Crystal & Space group & System & Method & Remark & (+/0) thermodynamic transition level above the valence band edge [eV] \\
\hline
Li3TaO4 & C2/c & Au on O's site & ML-r2SCAN with HSE06 band edges & further charges may be stable & 3.47 \\